Values estimated by a neural network for real and hypothetical materials (not simulated directly).

Formula  Symmetry  Theory  B/G ratio
orthorhombic intermetallic Y2NiRuCr  Imm2  ML-DFT (r2SCAN)  2.93
tetragonal Ag2 Cd1 Ge1 Te4  I-4  ML-r2SCAN+rVV10  3.40
triclinic Be1 Ge2 O6 Rb2  P1  ML-DFT (r2SCAN)  1.86
YFe4Pd  F-43m  ML-DFT (r2SCAN)  2.40
LaZnNi5Pd3  C2/m  ML-DFT (r2SCAN)  2.76
trigonal Ag2 Ba1 C2 O6  P-3  ML-r2SCAN+rVV10  4.47
MnCuBe2  P4/mmm  ML-DFT (r2SCAN)  1.46
cubic Ti3SnO8 (titanium tin oxide)  P-43m  ML-DFT (r2SCAN)  5.30
rhombohedral Ba1 Hf4 O24 P6  R-3  ML-DFT (r2SCAN)  1.256
triclinic Ca1 Cd2 O8 P2  P-1  ML-DFT (r2SCAN)  2.56
TiCoC  P42/mmc  ML-DFT (r2SCAN)  1.79
cubic intermetallic Ti6AuAl  Pm-3  ML-DFT (r2SCAN)  1.74
orthorhombic PrFeC2 (praseodymium iron carbide)  Amm2  ML-DFT (r2SCAN)  1.62
monoclinic S6 Te1 Y2  C2/m  ML-r2SCAN+rVV10  1.98
rhombohedral Al2 Co5 Hf4 In3 Ti6  R-3m  ML-DFT (r2SCAN)  1.85
hexagonal LiTbS2 (lithium terbium sulfide)  P6_3/mmc  ML-r2SCAN+rVV10  1.81
orthorhombic intermetallic Mg2Cu2Al  Immm  ML-DFT (r2SCAN)  1.87
tetragonal Ag2MgSnS4 (silver magnesium tin sulfide)  I-42m  ML-DFT (r2SCAN)  3.95
triclinic ZnS2O6·6H2O  P-1  ML-r2SCAN+rVV10  2.09
orthorhombic HgAl2Te4 (mercury aluminum telluride)  Pmn2_1  ML-DFT (r2SCAN)  1.84
orthorhombic Ge2 Pd1 Si4 Sr2 Zr1  Pmmm  ML-DFT (r2SCAN)  1.76
monoclinic Hg1 Na2 Se3 Sn1 Te1  Cm  ML-r2SCAN+rVV10  2.76
monoclinic TlZrF5 (thallium zirconium fluoride)  P2_1/c  ML-DFT (r2SCAN)  2.09
tetragonal intermetallic Er2Mg3Cu  P4/mmm  ML-DFT (r2SCAN)  1.93
LaHf3RuAu4  Pmm2  ML-DFT (r2SCAN)  3.24
tetragonal Nb1 S4 Te8 U5  P4/mmm  ML-DFT (r2SCAN)  1.64
tetragonal ZrNb2Si (zirconium niobium silicide)  I4/mcm  ML-DFT (r2SCAN)  2.50
orthorhombic intermetallic Ba3Bi4Pd4  Immm  ML-DFT (r2SCAN)  2.98
La3Se4  C2/m  ML-r2SCAN+rVV10  2.24
monoclinic Ba2Hf3Se8 (barium hafnium selenide)  C2/m  ML-r2SCAN+rVV10  3.82
cubic B3 Ba4 Be1 N6  Im-3m  ML-DFT (r2SCAN)  3.00
tetragonal Nb5H2 (niobium hydride)  I4/mmm  ML-DFT (r2SCAN)  4.76